These calculated values have been blurred a little, so none is exact

α-Al2O3, complex of C at an Al site and Ca replacing an Al atom by approximate HSE06 → location of ε(0/-1) above the valence band edge 5.54 eV
monoclinic HfO2 (P21/c), La_Hf substitution paired with a W_Hf substitution by approximate HSE06 (remark: some electrons of La_Hf–W_Hf(-4) may be the host's own) → -2/-4 level, VBM-referenced 5.93 eV
4H-SiC, complex of Mg on the Si site and substitutional Ti on the Si sublattice by approximate HSE06 → transition level above valence band (+1/0) 0.34 eV
wurtzite GaN (P63mc), substitutional P on the N site with the In-on-Ga substitution as its nearest neighbour by approximate HSE06 → binding energy with pair and constituents neutral -0.55 eV
w-AlN, C substituting for N with substitutional Zn on the Al site as its nearest neighbour by approximate HSE06 → pair binding energy (C_N(-1) + Zn_Al(-1) → C_N–Zn_Al(-2)) -1.2 eV
monoclinic ZrO2, nearest-neighbour pair of one Cl atom in place of a host O atom and the La-on-Zr substitution by approximate HSE06 → ε(0/-1) − E_V 4.88 eV